Formula, Space group, Method, Remark, Result
Sc5Ti3In2F20, P-62m, ML-rev-vdW-DF2, -, D_calc 3.53 g/cm^3
Cu3(VO4)2(1 0 0) surface, "P2_1/c, monoclinic", ML-r²SCAN, -, tensile surface stress τ averaged over in-plane directions 0.22 N/m
Li3Hf2Fe2Ni18Ag3, "I2_12_12_1, orthorhombic", ML-r²SCAN, -, absorptive part of the interband relative permittivity at 3 eV 12.6
iridium (111) on top of O-ended PtCoO2 (0001), -, ML-r2SCAN+rVV10, this method failed a lab check, work of adhesion (capped at twice the metal surface energy) 3.00 J/m²